Estimates, from a fitted model

# ML-estimated band gap [eV]; ML-estimated Debye temperature [K]; ML-estimated enthalpy of formation [eV/atom]
cubic Ce0.87Sm0.13O1.925 [Fm-3m, No. 225] | 3.16 450 -3.80
Mg0.8Hg0.2S | 2.98 280 -1.36
Cs3PMo3Se13 | 1.45 130 -0.65
Ag2ZnSe2 | 1.13 180 -0.37
Cr3AgO8 | 1.34 340 -1.61
BaLi2Ge0.9Sn0.1Se4 | 2.40 220 -1.30
MgAl2Se4 | 3.46 270 -1.24
Cl8CuDy2 | 2.75 180 -2.05
SmMn2.88Mg0.12V4O12 | 0.93 550 -2.62
La4Ti(SeO)4 | 0.51 270 -2.94
Ce0.1Bi0.9MoCl6 | 1.73 160 -1.10
K0.9Rb0.1GdS2 | 3.79 270 -2.13
RbTb2Cu0.8Tl0.2Se4 | 1.54 210 -1.68
CsNaMoO4 | 4.43 240 -2.21
Zn0.7Cu0.3O | 2.24 390 -1.48
ordered KSn0.5Ge0.5Br3 | 2.44 140 -1.24
hexagonal Al0.64B0.069Ga0.161In0.13N [P63mc, No. 186] | 4.16 720 -1.21
Ba3Sb2 | 0.81 160 -1.19
In0.06Os0.94O2 | 0.61 440 -1.06
ScPS4 | 2.52 280 -1.10
Ir0.3Sn0.7O2 | 1.51 470 -1.57
Hg0.75Au0.25Cl | 3.03 110 -0.59
LiCdN | 1.02 430 -0.21
Sm3In(SeO)3 | 1.82 270 -2.64